Task: estimate the ML-r²SCAN result for intermetallic TiTaSn₂ (#6).
Answer: estimated band gap 0.00 eV